Learned estimates of DFT results for possibly hypothetical materials

| Formula | Space group | System | Method | Remark | (0/1+) thermodynamic transition level above the valence band edge [eV] |
|---|---|---|---|---|---|
| monoclinic Ca₂LaSbO₆ | P2₁/c | v_Sb defect | ML-r2SCAN with HSE06 band edges | further charges may be stable | 1.6 |
| cubic Si₃P₄ | P-43m | Pt_Si defect | ML-r2SCAN with HSE06 band edges | further charges may be stable | 0.3 |
| orthorhombic RuAl₂ | Fddd | Hᵢ defect | ML-r2SCAN with HSE06 band edges | further charges may be stable | 0.6 |
| tetragonal Sr₂Cu₂ThS₅ | I4cm | Cu_Sr defect | ML-r2SCAN+rVV10 with HSE06 band edges | further charges may be stable | 0.2 |
| triclinic Li₇Ca₇Gd₂V₇O₃₁ | P-1 | Va_O defect | ML-r2SCAN with HSE06 band edges | further charges may be stable | 4.3 |
| monoclinic Ga₄GeO₈ | C2/m | Cl_O defect | ML-r2SCAN with HSE06 band edges | further charges may be stable | 4.0 |
| TlPrTe2 | R-3m | Pr on Tl's site | ML-r2SCAN with HSE06 band edges | further charges may be stable; 4f levels left out | 1.0 |
| monoclinic CaGaNbO₅ | C2/c | Tb_Ca defect | ML-r2SCAN with HSE06 band edges | further charges may be stable; 4f levels left out | 4.2 |
| NaLi3SiO4 | I41/a | Hg on O's site | ML-r2SCAN with HSE06 band edges | further charges may be stable | 3.6 |
| orthorhombic SrV₂Ta₂O₉ | Cmc2₁ | Va_Ta defect | ML-HSE06 | further charges may be stable | 0.5 |
| orthorhombic calcium orthostannate | Cmce | La_Ca defect | ML-HSE06 | further charges may be stable | 4.8 |
| defect spinel Zn₂Ti₃O₈ | - | Co_Zn defect | ML-r2SCAN with HSE06 band edges | further charges may be stable | 2.0 |